Approximate values from a learned model for possibly hypothetical materials (not first-principles results):

We ran an ML model of a dielectric-dependent hybrid + SOC on the interface of β-AlIn0.25Ga0.75O3 with β-Al1.25In0.25Ga0.5O3 on a (010) β-Al0.5In0.5GaO3 substrate (remark: this method failed a lab check) and found that its conduction-band offset (second layer minus the first layer) is 0.1 eV.

When HfHg3Te2Br3Cl3 [I-4] is calculated with ML-r2SCAN and r2SCAN+rVV10, the high-frequency dielectric constant is 5.0.